Crystal; Space group; System; Theory; Remark; Result
hexagonal FrK2Al2CuSnAs5; P6_3/mmc; -; ML-hybrid DFT (HSE06); -; estimated bandgap energy 0.00 eV
triclinic RbZn2(HAsO4)(AsO4); P-1; substitutional indium on the zinc site, growth conditions most conducive to defect formation; ML-r²SCAN with HSE06 band edges; further charges may be stable; defect formation energy E^f for a mid-gap Fermi level 0.66 eV